ML-r2SCAN+rVV10 gives amorphous silicon zirconium oxynitride (Si0.81Zr0.19O1.063N0.624) (remark: a learned potential made the glass) a density of 3.18 g/cm³. ML-r2SCAN meta-GGA gives a-Cu0.57N0.37Si0.06 (remark: a learned potential made the glass) a density of 5.67 g/cm³. ML-r2SCAN+rVV10 predicts that amorphous Hf46Zr29Y25 oxide (remark: a learned potential made the glass) has a density of 7.29 g/cm³. ML-r2SCAN+rVV10 predicts that a-Se0.59Te0.25In0.16 (remark: a learned potential made the glass) has a density of 5.22 g/cm³. ML-r2SCAN+rVV10 gives a-Al25.5Ca12.8Ga4.3O57.4 (remark: a learned potential made the glass) a density of 3.16 g/cm³. ML-r2SCAN+rVV10 predicts that amorphous Si90Sc10 oxynitride with 39% N (remark: a learned potential made the glass) has a density of 2.74 g/cm³. ML-r2SCAN+rVV10 gives a-Te0.67Se0.31Ag0.02 (remark: a learned potential made the glass) a density of 5.50 g/cm³. ML-r2SCAN+rVV10 gives amorphous silicon calcium oxynitride (Si0.7Ca0.3O1.279N0.281) (remark: a learned potential made the glass) a density of 2.71 g/cm³. ML-r2SCAN+rVV10 gives a-Ta0.83Ba0.12Te0.05O2.29 (remark: a learned potential made the glass) a density of 7.25 g/cm³. ML-r2SCAN+rVV10 gives amorphous Al40Nb40Zr20 oxide (remark: a learned potential made the glass) a density of 4.37 g/cm³. ML-r2SCAN+rVV10 predicts that amorphous In68Sn22Ge10 oxide (remark: a learned potential made the glass) has a density of 6.60 g/cm³. ML-r2SCAN+rVV10 predicts that amorphous silicon calcium phosphorus oxynitride (Si0.56Ca0.39P0.05O1.189N0.297) (remark: a learned potential made the glass) has a density of 2.80 g/cm³. ML-r2SCAN+rVV10 predicts that a-Hf0.46B0.3Al0.24O1.73 (remark: a learned potential made the glass) has a density of 6.28 g/cm³. ML-r2SCAN+rVV10 gives a-Si0.55Sr0.3Mg0.15O1.55 (remark: a learned potential made the glass) a density of 3.23 g/cm³. ML-r2SCAN+rVV10 predicts that amorphous In46Ga32Bi22 oxide (remark: a learned potential made the glass) has a density of 6.83 g/cm³. ML-r2SCAN+rVV10 gives a-Se0.34Sb0.23Ge0.22Ga0.21 (remark: a learned potential made the glass) a density of 5.24 g/cm³. ML-r2SCAN+rVV10 predicts that amorphous Zr87Si7Sc6 oxide (remark: a learned potential made the glass) has a density of 5.23 g/cm³. ML-r2SCAN+rVV10 gives amorphous Sn53In36Ge11 oxide (remark: a learned potential made the glass) a density of 6.49 g/cm³. ML-r2SCAN+rVV10 gives a-Si0.53Ti0.29La0.1Al0.08O1.91 (remark: a learned potential made the glass) a density of 3.17 g/cm³. ML-r2SCAN+rVV10 predicts that a-(Al2O3)0.818(ZrO2)0.182 (remark: a learned potential made the glass) has a density of 3.47 g/cm³. ML-r2SCAN+rVV10 predicts that amorphous Al80Bi20 oxide (remark: a learned potential made the glass) has a density of 4.70 g/cm³. ML-r2SCAN+rVV10 gives a-Se0.85La0.08Si0.04Ag0.03 (remark: a learned potential made the glass) a density of 4.61 g/cm³. ML-r2SCAN+rVV10 gives a-Al0.35B0.27Mg0.22Hf0.16O1.47 (remark: a learned potential made the glass) a density of 4.23 g/cm³. ML-r2SCAN meta-GGA predicts that amorphous Ni0.72Al0.18Hf0.1 alloy (remark: a learned potential made the glass) has a density of 8.95 g/cm³.